ML estimates for possibly hypothetical materials.

Within ML-r²SCAN+rVV10, R-3c NdAlO3 (11-20) on I4/mmm Bi2O2Se (103) (remark: this method failed a lab check) is found to have an ideal work of separation of 1.23 J/m2. P4_2/mnm GeO2 (100) on Fd-3m MgSc2S4 (110), coincidence cell 2 was studied in ML-r²SCAN+rVV10 (remark: this method failed a lab check), where its ideal work of separation equals 0.76 J/m2. Within ML-r²SCAN+rVV10, Fm-3m Pt (110) on P-3m1 AgScSe2 (10-12) (remark: this method failed a lab check) is found to have an ideal work of separation of 2.27 J/m2. Within ML-r²SCAN+rVV10, Pm-3m ScAl3 (110) on Fm-3m PrH2 (110) (remark: this method failed a lab check) is found to have an ideal work of separation of 1.77 J/m2.